compound & symmetry & case & functional & remark & result \\
\hline
hexagonal Nb$_{5}$Si$_{3}$N & P6$_{3}$/mcm, no. 193 & - & ML-r2SCAN, from the Fermi surface & - & directionally averaged Drude plasma energy 3.39 eV \\
cubic Cd$_{2}$Rh$_{3}$P & P4$_{1}$32, no. 213 & - & ML-DFT-r2SCAN & - & E$_{f}$ -0.42 eV atom⁻¹ \\
hexagonal Hf$_{3}$GeB$_{4}$ & P-6m2, no. 187 & - & ML-DFT-r2SCAN & - & E$_{f}$ -0.92 eV atom⁻¹ \\
rhombohedral CuCo$_{5}$P$_{6}$O$_{24}$ & R3, no. 146 & - & ML-r2SCAN+U & - & m$_{e}$* 11.4 mₑ \\
melt-quenched amorphous Si$_{0.7}$Ga$_{0.3}$O$_{1.85}$ & - & - & ML-DFT-r2SCAN & a learned potential made the glass & predicted band gap E$_{g}$ including band-tail states 4.11 eV \\
orthorhombic V$_{35}$Zr$_{5}$As$_{24}$ & Pmm2, no. 25 & - & ML-DFT-r2SCAN & - & mean linear CTE at 300 K 9.4 10⁻⁶/K \\
melt-quenched amorphous Si$_{0.71}$B$_{0.22}$P$_{0.07}$O$_{1.925}$ & - & - & ML-r2SCAN+rVV10 & a learned potential made the glass & formation energy per atom (E$_{form}$) -2.83 eV atom⁻¹ \\
rhombohedral SnTi$_{2}$C(01-12) & R-3m, no. 166 & - & ML-DFT-r2SCAN & - & surface energy γ 1.51 J/m² \\
orthorhombic MnAg$_{2}$SiSe$_{4}$ & Pmn2$_{1}$, no. 31 & - & ML-DFT-HSE06 & - & predicted bandgap energy 2.02 eV \\
Gd$_{3}$GaO$_{6}$(110) (Cmc2$_{1}$)/TlBiS$_{2}$(10-14) (R-3m) & - & - & ML-r2SCAN+rVV10 & this method failed a lab check & work of separation per unit area 0.84 J/m² \\
SiTe$_{2}$(10-10) (P-3m1)/Bi$_{2}$Te$_{2}$S(0001) (R-3m) & - & - & ML-r2SCAN+rVV10 & this method failed a lab check & work of separation per unit area 0.21 J/m² \\
orthorhombic NaP & P2$_{1}$2$_{1}$2$_{1}$, no. 19 & Ge$_{P}$ center & ML-DFT-HSE06 & further charges may be stable & E(0/-) - E$_{VBM}$ 0.62 eV \\
BaTaPd & P4/nmm & - & ML-DFT-r2SCAN & - & plasma energy 3.34 eV \\
RuP$_{2}$(101) (Pnnm)/Ge$_{2}$ON$_{2}$(110) (Cmc2$_{1}$) stack & - & - & ML-r2SCAN+rVV10 with HSE06 band edges & - & VBO (RuP$_{2}$ relative to Ge$_{2}$ON$_{2}$) 2.29 eV \\
triclinic Al$_{9}$GdO$_{15}$ & P-1, no. 2 & one aluminum and one gadolinium atom with their lattice sites swapped, charge: 0 & ML-DFT-r2SCAN & - & ΔE for site exchange of a nearby atom pair 3.17 eV \\
cubic ZnOsTh$_{2}$ & Fm-3m, no. 225 & - & ML-r2SCAN+rVV10 & - & predicted bandgap energy 0.00 eV \\